These calculated values have been blurred a little, so none is exact

## hafnon (hafnium(IV) silicate), pair made of B at the Si position and B at the Si position
approximate DFT-HSE06 results
pair binding energy for n-type limit, EF = Ec (energy cost of separating the pair): -0.12 eV

## α-quartz silicon(IV) oxide (P3221), pair made of N at the O position and Ge at the Si position
approximate DFT-HSE06 results
pair binding energy for Ge_Si^× + N_O′ -> (Ge_Si–N_O)′ (energy cost of separating the pair): 0.47 eV

## o-hafnium(IV) oxide (Pca21), pair made of Zr at the Hf position and C at the O position
approximate DFT-HSE06 results
remark: C_O–Zr_Hf(+6) has rearranged away from the named sites; the host may rearrange around C_O–Zr_Hf(+6); C_O–Zr_Hf(+6) may not be converged; the host may rearrange around C_O(+6); C_O(+6) may not be converged
pair binding energy for C_O^•••••• + Zr_Hf^× -> (C_O–Zr_Hf)^•••••• (energy cost of separating the pair): 0.54 eV

## beta-gallium sesquioxide (C2/m), pair made of N at the O position and F at the O position
approximate DFT-HSE06 results
donor level (1+/0) above Ev: 1.39 eV